## BaLi2HgV2O8 in P-3, Mo on V's site
ML-r²SCAN with HSE06 band edges results
remark: further charges may be stable
(-/0) defect level above the top of the valence band: 4.0 eV

## YMoS4Cl in P-1, Mo antisite on the Y site
ML-r²SCAN with HSE06 band edges results
remark: further charges may be stable
(-/0) defect level above the top of the valence band: 2.0 eV